Rb3MnH5 [#140], (110) surface plane, from the bulk band edges; ML-r2SCAN; ionization potential 3.81 eV
Zr6TiPbO13 [#1]; ML-HSE06; high-frequency dielectric constant ε∞ 5.81
FeNi [#123]; ML-r2SCAN; αV/3 at room temperature 12.3 ppm/°C
Mg2TeS [P63/mmc]; ML-r2SCAN; formation energy per atom -1.25 eV/atom
Ga3ScN4 [#63], carriers: holes; ML-HSE06 with spin-orbit coupling where it matters, averaged at 300 K, over all directions; average hole effective mass (HSE06) 1.30 m_e
Si0.03125Ge0.875Sn0.09375/silicon heterostructure, coherently strained to (110)-oriented Si; ML-HSE06 + SOC (remark: this method failed a lab check); conduction band offset Ec(Si) − Ec(Si0.03125Ge0.875Sn0.09375) 0.08 eV
CuFeO2 [P2/c]; ML-r²SCAN+U (remark: without LO-TO splitting); ω_max(Γ) 678 cm^-1
lead titanate/YLuO3 heterostructure, coherently strained to (001)-oriented KTaO3; an ML model of a dielectric-dependent hybrid + SOC (remark: this method failed a lab check); valence band offset Ev(PbTiO3) − Ev(YLuO3) 0.72 eV
Rh2Ga5 [#127], interchange of one Ga atom and one Rh atom, charge: 0; ML-r2SCAN; energy cost of swapping two nearby atoms 1.51 eV
Nd2O2Te [#139], (213) surface plane, from the bulk band edges; ML-r2SCAN (remark: 4f levels left out); ionization potential 4.04 eV
Y0.44Al0.28Si0.25Ti0.03ON0.43 glass; an ML model of a learned potential; mass density (ρ) 4.07 g/cm^3
Y3RuAu2 [#123]; ML-r2SCAN; modulus of rigidity 38.3 GPa